Please note that all values here are machine-learned estimates of the indicated method's results, not actual calculations or measurements. Some random noise has been added.

For a system consisting of interstitial S next to interstitial Sc in bixbyite In2O3 (Ia-3), the ML-predicted HSE06 association energy (energy cost of separating the pair) for neutral pair from neutral constituents is 2.6 eV.
For the pair binding energy for neutral pair from neutral constituents (energy cost of separating the pair) of the cobalt–bromine complex (Co$_{\mathrm{i}}$–Br$_{\mathrm{O}}$) in rutile TiO$_2$, ML-predicted HSE06 yields -0.8 eV.
According to ML-predicted HSE06, the Eb for neutral defects (energy released on pairing) for an iron–bromine defect pair (Fe_i–Br_O) in α-tin monoxide (P4/nmm) equals about 0.4 eV.
Using ML-predicted HSE06, we find that the binding energy (positive if they attract) (between neutral defects) for a defect pair of zirconium at an interstitial site and carbon replacing tellurium (Zr_i–C_Te) in cadmium telluride is 3.7 eV.
[ML-predicted HSE06] The E_b (neutral defects, > 0 is attractive) for P at the O position paired with Sb at the O position in θ-Al2O3 (C2/m) is 0.9 eV.
Modelling a Pt–B defect pair (Ptᵢ–Bᵢ) in C-type scandium oxide with ML-predicted HSE06, one finds that the binding energy (positive if they attract) (between neutral defects) is 2.40 eV.
Question: For the phosphorus–fluorine complex (P_O–F_O) in anatase titanium(IV) oxide, what is the E_bind (energy released on pairing) for neutral defects in ML-predicted HSE06? Answer: 1.67 eV.
System: a complex of Pt on the Si site and P on the O site in zircon (ZrSiO4); functional: ML-predicted HSE06; E_b (neutral defects, positive means attraction): about 3.7 eV.
If you need the binding energy (positive if they attract) (between neutral defects) for Te_As-V_Al in AlAs, ML-predicted HSE06 gives 2.0 eV.
Using ML-predicted HSE06, we find that the E_b for neutral defects (energy released on pairing) for a missing Ge atom next to Zn replacing Ge in rutile GeO₂ is -0.5 eV.
ML-predicted HSE06 | the vanadium adatom and the Cu_W substitutional defect in adjacent positions in the single-layer WSe$_{2}$ lattice | pair binding energy (energy of the isolated neutral defects minus that of the neutral pair) | 4.0 eV
ML-predicted HSE06 pairing energy (positive = bound) for neutral defects for Sb_N–Alᵢ in wurtzite GaN: 0.75 eV.
Our ML-predicted HSE06 estimate of the binding energy of the complex for neutral pair from neutral constituents (isolated defects minus complex) for a Si-for-O substitution paired with a W-for-Ge substitution (Si$_{O}$–W$_{Ge}$) in rutile germanium dioxide (P4$_{2}$/mnm, no. 136) is about -1.0 eV.
Going by ML-predicted HSE06, the binding energy (positive if they attract) (between neutral defects) for a complex of interstitial W and interstitial B in cubic diamond (C) should be 4.00 eV.
